Machine-learning estimates, not calculations

formula	theory	remark	work of separation [J/m²]
L12 Ni₃Si(100) on a bcc Na(110) substrate	ML-r2SCAN+rVV10	-	1.63
orthorhombic AlO₂H(100) on a trigonal SrGeTeO₆(112̄0) substrate	ML-r2SCAN+rVV10	-	0.92
hexagonal NiSb(0001) on a tetragonal Ti₄O₅(101) substrate	ML-r2SCAN+rVV10	-	3.55
rhombohedral ZrCl₂(0001) on a cubic BaSnO₃(110) substrate	ML-r2SCAN+rVV10	-	0.38
cubic GaSb(110) on a rhombohedral CaPtF₆(112̄0) substrate	ML-r2SCAN+rVV10	-	0.74
Fm-3m PtIn2(111) on Pm-3m LaPd3(111)	ML-r2SCAN+rVV10	-	1.93
tetragonal FeNi(101) on a tetragonal CuAlS₂(101) substrate	ML-r2SCAN+rVV10	this method failed a lab check: work of separation	1.66
orthorhombic GeAsSe(001) on a tetragonal Ba₂OTe(001) substrate	ML-r2SCAN+rVV10	-	0.37
trigonal NiTe₂(0001) on a cubic Si(110) substrate	ML-r2SCAN+rVV10	this method failed a lab check: work of separation	1.09
orthorhombic W₂C(111) on a hexagonal LaZn₅(112̄1) substrate	ML-r2SCAN+rVV10	-	3.41
tetragonal PdHg(101) on a half-Heusler NdPdBi(100) substrate	ML-r2SCAN+rVV10	this method failed a lab check: work of separation	1.62
body-centered tetragonal In(101) on an orthorhombic Cu₂GeTe₃(010) substrate	ML-r2SCAN+rVV10	-	0.62